Surrogate-model predictions

Calculations on a complex of a N interstitial and a Si interstitial in Si-I with ML-predicted HSE06 yield a binding energy (positive if they attract) (between neutral defects) of 3.02 eV.